Estimates, from a fitted model

For each compound: ML-estimated bulk modulus [gigapascals]; ML-estimated fusion temperature [kelvin]; ML-estimated volume per atom [Å³]
LaZr2 56, 1500, 27.7
Ba3Co2O6 100, 1600, 15.59
RbLaMn2Fe2P4 64, 1600, 18.81
Sm2Cr4FeO10 180, 2100, 10.89
PtSe 100, 1500, 20.7
Ge3W2 [P-4c2, No. 116] 200, 1800, 15.24
TlMn3Te3 25, 1100, 28.0
Cs2RbCaMo3O12 30, 1200, 19.57